A fitted model's guesses for real and hypothetical materials

compound  space group  case  functional  remark  result
platinum manganese (101) covered by PtCoO2(0001)  -  -  ML-r2SCAN+rVV10  this method failed a lab check  work of separation 5.35 J/m²
Gd3Si5/InGaAs2(001) stack  -  -  ML-r²SCAN  -  interface energy -0.13 J/m²
Ag21 Ba6 Mg1 Zn2  P-4m2  -  ML-r²SCAN  -  formation energy -0.17 eV per atom
La5GeBi4  I4/m  -  ML-r²SCAN  -  phonon-limited resistivity at 300 K 57 μΩ cm
Cl2 Cu3 O6 Sc3 Y1  I4mm  -  ML-r2SCAN+rVV10  -  bulk modulus 99 GPa
YRh2 on AlGaSb2(001)  -  -  ML-r²SCAN  -  interface energy 0.15 J/m²
Mg1 S1  P6_3mc  interstitial sulfur diffusion, path: the easiest  ML-r2SCAN on a learned potential's paths  -  migration barrier 0.59 eV
Cd2 Na2 S3  R-3m  -  ML-HSE06+D3  -  formation energy -0.97 eV per atom
Ca4As2O(001) covered by germanium selenide (001)  -  -  ML-r2SCAN+rVV10  this method failed a lab check  work of separation 0.70 J/m²
Fr2 O3 Th1(20-1)  C2/m  -  ML-r2SCAN+rVV10  -  ionization energy 2.79 eV
Mg2 O8 Sn3(11-20)  P6_3mc  -  ML-r²SCAN  -  adsorption energy of H by r2SCAN -0.30 eV
Ge11In32Te57 glass  -  -  ML-r²SCAN  a learned potential made the glass  static dielectric constant 22.4
La9 Mo1 Ni2 Zn9  Cmcm  -  ML-r²SCAN  -  plasma frequency 2.03 eV
Fd-3m MgAl2O4(100) on P42/mnm GeO2(110)  -  -  ML-r2SCAN+rVV10  this method failed a lab check  work of separation 2.42 J/m²
Ga4 Ge19 Rb4  P-43n  vacancy on the gallium sublattice (V_Ga)  ML-HSE  further charges may be stable  transition level above valence band (0/-1) 0.12 eV
Mn1 Na1 O6 Sr2  C2/c  -  ML-r2SCAN+U and HSE06  -  static dielectric constant 16.9
Mg3 Pt2  C2/m  interchange of one Pt atom and one Mg atom, charge: 0  ML-r²SCAN  -  energy to exchange two nearby atoms 1.97 eV
Cu4 Mg5 Rh1  P4/mmm  -  ML-r²SCAN  -  predicted band gap 0.00 eV
indium arsenide (111)A/potassium telluride (110)  -  -  ML-r2SCAN+rVV10 with HSE06 band edges  -  valence offset (film less substrate) 1.17 eV
amorphous hafnium silicate with a largely disordered Zn3Pt overlayer, with 7 interfacial O atoms per nm²  -  -  ML-r²SCAN  a learned potential made the glass; this method failed a lab check  effective work function 5.12 eV
V3Si on InAs(001)  -  -  ML-r²SCAN  -  interface energy 0.80 J/m²
Bi1 Pd5  P6/mmm  -  ML-r²SCAN  -  formation energy -0.14 eV per atom
ZnGaNOF6  Pnma  (101) surface  ML-r²SCAN  -  ionization energy 7.76 eV
amorphous hafnium silicate with a crystalline WAlN2 overlayer  -  -  ML-r²SCAN  a learned potential made the glass; this method failed a lab check  effective work function 4.30 eV